Estimates for ideal, clean interfaces

Within surrogate r²SCAN+rVV10, the P63/mmc PtSb(10-10)/R-3m RbHoO2(10-11) interface (remark: this method failed a lab check: work of separation) is found to have a work of separation W_sep of 0.6 J/m².
Within surrogate r²SCAN+rVV10, P42/mnm IrO2(110) on Fm-3m SrCl2(110) (remark: this method failed a lab check: work of separation) is found to have a work of separation W_sep of 1.1 J/m².
the Im-3m Fe(110)/F-43m ZnSe(110) interface was studied in surrogate r²SCAN+rVV10 (remark: this method failed a lab check: work of separation), where its work of separation W_sep equals 1.8 J/m².
the Fm-3m Cu(100)/P-3m1 SrZn2P2(0001) interface was studied in surrogate r²SCAN+rVV10 (remark: this method failed a lab check: work of separation), where its work of separation W_sep equals 1.7 J/m².
Within surrogate r²SCAN+rVV10, the P63/mmc Ho(0001)/I4/mcm Mo5Si3(110) interface is found to have a work of separation W_sep of 3.7 J/m².
Within surrogate r²SCAN+rVV10, the Pm-3m AuZn(100)/Cmcm HfGe2(021) interface is found to have a work of separation W_sep of 2 J/m².
Within surrogate r²SCAN+rVV10, the I4/mmm In(001)/Pnnm FeP2(010) interface (remark: this method failed a lab check: work of separation) is found to have a work of separation W_sep of 1.5 J/m².
Within surrogate r²SCAN+rVV10, the I4/mcm W5Si3(101)/Cmc21 Zn2PN3(100) interface (remark: this method failed a lab check: work of separation) is found to have a work of separation W_sep of 2.2 J/m².
Within surrogate r²SCAN+rVV10, the I4/mmm Pt2Si(101)/P6/mmm AlB2(10-11) interface is found to have a work of separation W_sep of 2.5 J/m².
Within surrogate r²SCAN+rVV10, the F-43m AlP(100)/Cmc21 SrBi2Ta2O9(100) interface is found to have a work of separation W_sep of 2.9 J/m².
Within surrogate r²SCAN+rVV10, Fm-3m Cu(111) on P3221 CaIr2P2(0001) (remark: this method failed a lab check: work of separation) is found to have a work of separation W_sep of 2.4 J/m².
Within surrogate r²SCAN+rVV10, the Fd-3m Ti2C(110)/Fm-3m BaF2(110) interface (remark: this method failed a lab check: work of separation) is found to have a work of separation W_sep of 1.4 J/m².
Within surrogate r²SCAN+rVV10, Pm-3m ThRh3(100) on Fm-3m NaBr(110) (remark: this method failed a lab check: work of separation) is found to have a work of separation W_sep of 0.8 J/m².
Within surrogate r²SCAN+rVV10, the P63/mmc Hf2S(10-10)/Im-3m Nb(110) interface is found to have a work of separation W_sep of 3.1 J/m².
Within surrogate r²SCAN+rVV10, the P2/c ZnWO4(010)/P21/c LaVO4(010) interface is found to have a work of separation W_sep of 0.6 J/m².
the P63/mmc Ti(0001)/F-43m AlAs(110) interface was studied in surrogate r²SCAN+rVV10 (remark: this method failed a lab check: work of separation), where its work of separation W_sep equals 2.6 J/m².
Within surrogate r²SCAN+rVV10, the P4mm BaTiO3(100)/P-3m1 La2O2S(01-11) interface is found to have a work of separation W_sep of 1.5 J/m².
rock salt-structured TiN(001) covered by Cu3Au(111) was studied in surrogate r²SCAN+rVV10 (remark: this method has passed no lab check, and failed one on pairs that react), where its work of separation W_sep equals 1.8 J/m².
P21/m Pt6Si5(001) on P42/ncm AuI(001) was studied in surrogate r²SCAN+rVV10 (remark: this method failed a lab check: work of separation), where its work of separation W_sep equals 0.6 J/m².
Within surrogate r²SCAN+rVV10, Fm-3m LaMg3(110) on Fd-3m La2Hf2O7(110) (remark: this method failed a lab check: work of separation) is found to have a work of separation W_sep of 0.9 J/m².
I4/mcm Ta2Si(112) on I4/mmm Pa(101) was studied in surrogate r²SCAN+rVV10, where its work of separation W_sep equals 4.1 J/m².
Within surrogate r²SCAN+rVV10, the Fm-3m HfN(100)/R-3m RbLaS2(10-11) interface (remark: this method failed a lab check: work of separation) is found to have a work of separation W_sep of 0.6 J/m².
the Cmcm CaTi2O4(010)/Pnma SrCO3(001) interface was studied in surrogate r²SCAN+rVV10 (remark: this method failed a lab check: work of separation), where its work of separation W_sep equals 1.3 J/m².
Within surrogate r²SCAN+rVV10, I4mm BaSrTi2O6(110) [perovskite (100)] on Pm-3m Rb3AuO(100) is found to have a work of separation W_sep of 0.8 J/m².
Within surrogate r²SCAN+rVV10, the Im-3m Mo(111)/R-3 ZnGeO3(0001) interface (remark: this method failed a lab check: work of separation) is found to have a work of separation W_sep of 2 J/m².
the Im-3m Fe(111)/Cmcm TiSi2(010) interface was studied in surrogate r²SCAN+rVV10, where its work of separation W_sep equals 4.7 J/m².
Within surrogate r²SCAN+rVV10, Fm-3m Au(111) on Fd-3m LaRu2(100) is found to have a work of separation W_sep of 2.8 J/m².
Within surrogate r²SCAN+rVV10, the P4/mmm CoPt(001)/P4/mmm MnAl(001) interface is found to have a work of separation W_sep of 5 J/m².
the P-6m2 WC(11-20)/I4/mmm Gd2BiO2(001) interface was studied in surrogate r²SCAN+rVV10, where its work of separation W_sep equals 3.2 J/m².
Within surrogate r²SCAN+rVV10, Ccce AuSn4(001) on P42/mnm GeO2(110) (remark: this method failed a lab check: work of separation) is found to have a work of separation W_sep of 0.7 J/m².
cubic perovskite-structured SrVO3(110) covered by Hf(0001) was studied in surrogate r²SCAN+rVV10 (remark: this method has passed no lab check, and failed one on pairs that react), where its work of separation W_sep equals 3.2 J/m².
Fm-3m PtSn2(110) on I-42d CuGaSe2(110) was studied in surrogate r²SCAN+rVV10 (remark: this method failed a lab check: work of separation), where its work of separation W_sep equals 0.6 J/m².